Predictions of a model fitted to DFT for possibly hypothetical materials.

* amorphous As70Sc30 oxide: an ML model of a learned potential ρ_mass 3.63 g/cm³
* a-Si–La–Y–O–N (32.1 at.% Si, 3.4 at.% La, 2.7 at.% Y, 39 at.% O and 22.9 at.% N): an ML model of a learned potential ρ_mass 3.23 g/cm³
* a-GeSiSe (atomic ratio Ge:Si:Se = 8:11:81): an ML model of a learned potential ρ_mass 3.69 g/cm³
* amorphous Si84Mg16 oxide: an ML model of a learned potential ρ_mass 2.27 g/cm³